Surrogate-model predictions for real and hypothetical materials (not simulated directly)

Within ML-r2SCAN+rVV10, tetragonal ordered Mg₀.₂₅Zn₀.₇₅Te in I4̄2m is found to have a m_e* of 0.146 m₀.

Within ML-r2SCAN+rVV10, cubic K₄Na₃AgH₈ in I4̄3m is found to have a m_e* of 0.65 m₀.

tetragonal lithium gallium selenide in P4̄m2 was studied in ML-r2SCAN+rVV10, where its m_e* equals 0.207 m₀.

Within ML-r2SCAN+rVV10, monoclinic C₁₂H₁₆Br₂N₂Li₂O₇S₂ in C2 is found to have a m_e* of 7.4 m₀.

Cs7MgTe5F23 in P-1 was studied in ML-r2SCAN+rVV10, where its m_e* equals 7.2 m₀.

orthorhombic Ba₂MnGaO₅ in Ima2 was studied in ML-r2SCAN+U, where its m_e* equals 0.97 m₀.

Within ML-r2SCAN+rVV10, Na2SrGeTe4 in I-42m is found to have a m_e* of 0.32 m₀.

Within ML-r²SCAN, Y3NbO7 in Cc is found to have a m_e* of 3.2 m₀.

Within ML-r2SCAN+rVV10, tetragonal Rb₂AsBr₅ in I4mm is found to have a m_e* of 0.73 m₀.

monoclinic Sr₂SiTe₂Se₂ in P2₁/m was studied in ML-r2SCAN+rVV10, where its m_e* equals 0.50 m₀.

orthorhombic Li₂SnSeS₂ in Cmm2 was studied in ML-r2SCAN+rVV10, where its m_e* equals 0.45 m₀.

Within ML-r2SCAN+U, In2BiPdO6 in C2/c is found to have a m_e* of 3.3 m₀.

Within ML-r2SCAN+U, monoclinic Ca₂MnTa₂O₈ in C2/c is found to have a m_e* of 6.4 m₀.

monoclinic C₁₄H₁₈I₂N₂O₂ in P2₁/c was studied in ML-r2SCAN+rVV10, where its m_e* equals 5.1 m₀.

Within ML-r2SCAN+rVV10, C10H6Te4 in Cc is found to have a m_e* of 1.82 m₀.

trigonal CaMgMoSO₂ in P3̄m1 was studied in ML-r2SCAN+rVV10, where its m_e* equals 1.27 m₀.